Estimates for ideal, clean interfaces

| formula | functional | remark | W_sep [J m-2] |
|---|---|---|---|
| Cu (110) grown on Th2N2Te (101) | estimated r2SCAN+rVV10 | this method failed a lab check: work of separation | 1.47 |